Machine-learning estimates, not calculations

compound; case; method; binding energy (positive if they attract) (Re_Sn(+3) + Mn_i(+2) → Re_Sn–Mn_i(+5)) [eV]
rutile SnO2; one Mn atom in an interstitial position adjacent to Re on the Sn sublattice; estimated HSE06; -1.9